| Formula | Space group | Functional | Drude plasma energy ħΩ_p [eV] |
|---|---|---|---|
| Ba2Pt6SiAs | R-3m | ML-r²SCAN | 3.30 |